// TbGe₂Pd₂ (I4/mmm, No. 139): ML-estimated a-axis lattice constant is 4.305 Å
// LiFeSi (P6₃mc, No. 186): ML-estimated a-axis lattice constant is 3.959 Å